Neural-network predictions for possibly hypothetical materials:

Q: What does ML-r2SCAN+rVV10 give for barium calcium selenide (Ba3CaSe4) (P4/mmm, no. 123) (temperature: 300)?
A: The mean lattice thermal conductivity with one isotope of each element at 300 K by the Boltzmann equation in r2SCAN is 4 W/(m K).

Task: estimate the ML-DFT (r2SCAN) result for melt-quenched amorphous Ni0.52Y0.29N0.19 (remark: a learned potential made the glass).
Answer: density 6.6 g/cm³

Task: estimate the ML-hybrid DFT (HSE06) result for melt-quenched amorphous Si0.16Se0.58S0.26 (remark: a learned potential made the glass).
Answer: predicted gap without tail states 2.7 eV

Task: estimate the ML-DFT (r2SCAN) result for yttrium gold antimonide (Y3Au3Sb4) (I-43d, no. 220).
Answer: electronic permittivity by r2SCAN 23

Task: estimate the ML-DFT (r2SCAN) result for Rh3Sn on amorphous Al2O3 (remark: a learned potential made the glass; this method failed a lab check).
Answer: effective work function 4.6 eV

Q: What does ML-r2SCAN with HSE06 band edges give for the SiGe(100)–MgCu2 interface (remark: this method failed a lab check)?
A: The electron barrier is 0.5 eV.

Task: estimate the ML-r2SCAN+U and HSE06 result for sodium nickel ruthenium oxide (Na3Ni2RuO6) (Fddd, no. 70).
Answer: static permittivity 12

Q: What does ML-r2SCAN+rVV10 give for thallium cadmium telluride (Tl2Cd5Te8) (I-4m2, no. 119)?
A: The shear modulus is 13 GPa.